# Predictions of a model fitted to DFT for known or invented materials (not simulated directly)

Compound; Symmetry; Functional; Ionization energy [eV]
(1 0 2) ordered Mg0.25Hg0.25Zn0.5Se surface; No. 121; ML-DFT (r2SCAN); 6.01
(0 1 1) CaO4V surface; No. 51; ML-r2SCAN+rVV10; 6.64
(0 1 1) AgBi4ReSe10 surface; No. 2; ML-DFT (r2SCAN); 5.11
(01-12) BaCd2O3 surface; No. 164; ML-DFT (r2SCAN); 4.07
(0001) HfO9Si3Sr surface; No. 188; ML-r2SCAN+rVV10; 3.82
(10-11) CdF6Mg2 surface; No. 162; ML-DFT (r2SCAN); 8.88
(0 0 1) Be3Cs2Se6Si surface; No. 15; ML-DFT (r2SCAN); 4.36
(10-10) NaTaTe2 surface; No. 194; ML-r2SCAN+rVV10; 3.94